Surrogate-model predictions

estimated DFT-HSE06 run on wurtzite GaN (space group P63mc), Be on Ga's site next to interstitial Co (remark: shallow levels aren't counted) finished: charge-state transition level (2+/+) referenced to the VBM = 0.64 eV
surrogate DFT-HSE06 run on θ-alumina, magnesium atom occupying an aluminum lattice site neighboring vanadium in an interstitial position (remark: shallow levels aren't counted) finished: acceptor ionization energy (0/−) = 5.72 eV
estimated DFT-HSE06 run on 4H-silicon carbide, arsenic atom occupying a silicon lattice site neighboring a tungsten atom occupying a silicon lattice site (remark: shallow levels aren't counted) finished: acceptor ionization energy (0/−) = 3.08 eV
ML-estimated DFT-HSE06 run on zinc blende gallium arsenide (space group F-43m), silver atom occupying a gallium lattice site neighboring an yttrium atom occupying a gallium lattice site (remark: shallow levels aren't counted) finished: charge-state transition level (−/2−) referenced to the VBM = 0.58 eV
estimated DFT-HSE06 run on monoclinic hafnium oxide (space group P2₁/c), arsenic atom occupying a hafnium lattice site neighboring an iron atom occupying a hafnium lattice site (remark: shallow levels aren't counted) finished: charge-state transition level (3−/5−) referenced to the VBM = 5.24 eV
surrogate DFT-HSE06 run on h-boron nitride, bromine atom occupying a nitrogen lattice site neighboring an indium atom occupying a boron lattice site (remark: shallow levels aren't counted) finished: charge-state transition level (+/0) referenced to the VBM = 3.4 eV
ML-DFT-HSE06 run on quartz (silica) (space group P3₂21), native oxygen interstitial neighboring a native silicon interstitial (remark: shallow levels aren't counted) finished: charge-state transition level (2+/+) referenced to the VBM = 1.29 eV